Estimates, from a fitted model

# ML-estimated Debye temperature θ_D [K]
YS0.96Te0.04 | 310
intermetallic DyBi2Ir3 | 190
intermetallic Mg5Fe2 | 400
P63/mmc Mo7Hf3 | 340
MnO1.809S0.201H0.02 | 430
Pnma ZrRuGe | 400
LaCo2PSi | 410
Cu2.8Ag0.2SbSe4 | 230
Co2Os2O7 (cobalt osmium oxide) | 450